crystal  method  remark  result
junction between Mg₀.₇₅Cd₀.₂₅S and Al₀.₅In₀.₅As, pseudomorphic on InP(001)  ML-HSE06 + SOC  this method failed a lab check  ΔEv (Cd₀.₂₅Mg₀.₇₅S relative to In₀.₅Al₀.₅As) -1.8 eV
junction between AlAs and AlP₀.₂₅As₀.₇₅, pseudomorphic on GaAs(110)  ML-HSE06 + SOC  this method failed a lab check  ΔEv (AlAs relative to AlAs₀.₇₅P₀.₂₅) 0.1 eV
junction between Al₀.₃₇₅In₀.₆₂₅P and Al₀.₅Ga₀.₅As₀.₉₃₇₅Sb₀.₀₆₂₅, pseudomorphic on In₀.₁₂₅Al₀.₈₇₅As(001)  ML-HSE06 + SOC  this method failed a lab check  ΔEv (In₀.₆₂₅Al₀.₃₇₅P relative to Al₀.₅Ga₀.₅As₀.₉₃₇₅Sb₀.₀₆₂₅) -0.5 eV
junction between Mg₀.₂₅Cd₀.₇₅S and Al₀.₃₇₅In₀.₆₂₅P, pseudomorphic on In₀.₃₇₅Al₀.₆₂₅As(001)  ML-HSE06 + SOC  this method failed a lab check  ΔEv (Cd₀.₇₅Mg₀.₂₅S relative to In₀.₆₂₅Al₀.₃₇₅P) -1.1 eV
junction between Ga₀.₆₂₅Al₀.₃₇₅Sb and CdSe₀.₃₇₅S₀.₆₂₅, pseudomorphic on InAs₀.₉₃₇₅Sb₀.₀₆₂₅(001)  ML-HSE06 + SOC  this method failed a lab check  ΔEv (Al₀.₃₇₅Ga₀.₆₂₅Sb relative to CdS₀.₆₂₅Se₀.₃₇₅) 1.5 eV
Hg0.5Cd0.5S/In0.375Al0.625As on InP(001)  ML-HSE06 + SOC  this method failed a lab check  ΔEv (Hg₀.₅Cd₀.₅S relative to In₀.₃₇₅Al₀.₆₂₅As) -0.7 eV
junction between Ge₀.₅₃₁₂₅Si₀.₄₆₈₇₅ and Ge₀.₇₅Si₀.₂₅, pseudomorphic on Ge(110)  ML-HSE06 + SOC  this method failed a lab check  ΔEv (Si₀.₄₆₈₇₅Ge₀.₅₃₁₂₅ relative to Si₀.₂₅Ge₀.₇₅) -0.1 eV
junction between GaSb₀.₃₁₂₅As₀.₆₈₇₅ and MgTe₀.₄₃₇₅S₀.₅₆₂₅, pseudomorphic on InP(001)  ML-HSE06 + SOC  this method failed a lab check  ΔEv (GaAs₀.₆₈₇₅Sb₀.₃₁₂₅ relative to MgS₀.₅₆₂₅Te₀.₄₃₇₅) 1.3 eV